# Machine-learning estimates (not calculations)

trigonal BaCaHfO2S2 in P3m1 by ML-DFT-r2SCAN -> electron band mass 0.62 mₑ
Ir(111) coating on LaGaO3(010) by ML-r2SCAN+rVV10 with HSE06 band edges -> n-SBH 3.05 eV
tetragonal Cs2F10KNiV in I4/mmm by ML-r2SCAN+U -> electron band mass 17.5 mₑ
tetragonal GaIn2Sb in P4/mmm by ML-r2SCAN+rVV10 -> ωp 8.70 eV
Re in P63/mmc, dilute Si solute by ML-DFT-r2SCAN -> solution enthalpy referenced to the pure solute element 0.02 eV
Ta3B4/6H-SiC(0001) contact by ML-DFT-r2SCAN -> γ_int 2.17 J/m2
CsBr(110)/LaYO3(001), lattice match 2 by ML-r2SCAN+rVV10 with HSE06 band edges -> band offset VBM(CsBr) − VBM(LaYO3) -1.25 eV
non-crystalline SnO2-In2O3-Ga2O3-GeO2 (molar ratio 51.7:23.8:16.1:8.4) by ML-r2SCAN+rVV10 (remark: a learned potential made the glass) -> formation energy -1.82 eV per atom
O in Au at 500 K by ML-DFT-r2SCAN -> ΔG_seg at grain boundaries -0.39 eV
orthorhombic BaHfPScSe3 in Pnma by ML-DFT-r2SCAN -> shear modulus 36.0 GPa
CrNp4S8 in P63/mmc, neutral S vacancy, S-rich by ML-DFT-r2SCAN -> formation energy E_f 3.41 eV
solid solution of iridium in aluminum at a temperature of 600 K by ML-DFT-r2SCAN -> ΔG_seg at grain boundaries -0.63 eV
rhombohedral Se6Si2SnTi in R3, Co_Si by ML-r2SCAN with HSE06 band edges (remark: further charges may be stable) -> (0/-) thermodynamic transition level above the valence band edge 0.43 eV
β-In0.5Ga1.5O3/β-AlIn0.5Ga0.5O3 on β-Al0.25Ga1.75O3(001) by an ML model of a dielectric-dependent hybrid + spin-orbit coupling (remark: this method failed a lab check) -> band offset VBM(β-In0.5Ga1.5O3) − VBM(β-AlIn0.5Ga0.5O3) 0.11 eV
monoclinic C6H6N4S4 in C2/c by ML-DFT-HSE06 -> estimated band gap 3.41 eV
La in I4/mmm, dilute Sb solute by ML-DFT-r2SCAN -> solution enthalpy referenced to the pure solute element -2.55 eV
non-crystalline Se52Te26Ag12Ta10 by ML-r2SCAN with HSE06's shift (remark: a learned potential made the glass; this method failed a lab check) -> estimated optical band gap Eg from the Tauc plot 0.81 eV
SnF4(001) grown on BaZrO3(110) by ML-r2SCAN+rVV10 (remark: this method failed a lab check) -> work of separation per unit area 1.10 J/m2
Pmn21 AgCu2PS4(110) on Fm-3m CaTe(100) by ML-r2SCAN+rVV10 (remark: this method failed a lab check) -> work of separation per unit area 0.37 J/m2
cubic NiO6RhSr2 in Fm-3m by ML-DFT-r2SCAN -> ωp 1.61 eV
La3LiS5 in P63/mcm by ML-rev-vdW-DF2 -> E_f -2.15 eV per atom
Cu2ZnInS4 in I-42m, (101) surface by ML-r2SCAN+rVV10 -> surface energy γ 0.77 J/m2
monoclinic Ag2Au5Ir4Mg5Pd4 in C2/m by ML-DFT-r2SCAN -> ωp 3.74 eV
trigonal GaRh10SbV4 in P3m1 by ML-r2SCAN, from the Fermi surface -> average unscreened plasma frequency 2.25 eV
monoclinic As4Ba3Ga2 in C2/c, Ga_i, in the growth that favours it most by ML-r2SCAN+rVV10 with HSE06 band edges (remark: further charges may be stable) -> defect formation energy at mid-gap 1.79 eV
tetragonal Ac3Ni4Sn4 in I4/mmm, (103) facet by ML-DFT-r2SCAN -> work function φ 3.49 eV
monoclinic AsLa3O3 in C2/m, As_La–La_As double antisite, charge: 0 by ML-DFT-r2SCAN -> site-exchange energy for two neighboring atoms 7.02 eV
amorphous Sn45Zn37In18 oxide by ML-r2SCAN+rVV10 (remark: a learned potential made the glass) -> mass density 6.41 g cm⁻³
trigonal C6In4Te5 in P-3m1 by ML-r2SCAN+rVV10 -> incompressibility 49.9 GPa
monoclinic AtNaO9PtY in C2/c by ML-DFT-HSE06 -> estimated band gap 0.54 eV
orthorhombic In6IrSr in Pmma by ML-DFT-r2SCAN -> incompressibility 59 GPa
tetragonal Mg4O5Zn in I4/m by ML-DFT-r2SCAN -> ε_inf 3.29